Estimated by a model fitted to DFT

We ran ML-estimated r²SCAN+rVV10 on the PrHg (111)/In (110) interface and found that its work of separation is 2 J/m².
When the Ti₂N (210)/CuGaTe₂ (103) interface is calculated with ML-estimated r²SCAN+rVV10 (remark: this method failed a lab check: work of separation), the work of separation is 2.4 J/m².
When Fm-3m ThN(100) on F-43m AlAs(110) is calculated with ML-estimated r²SCAN+rVV10 (remark: this method failed a lab check: work of separation), the work of separation is 1.3 J/m².
We ran ML-estimated r²SCAN+rVV10 on the CuAl₂ (110)/FeNi₃ (100) interface and found that its work of separation is 4.4 J/m².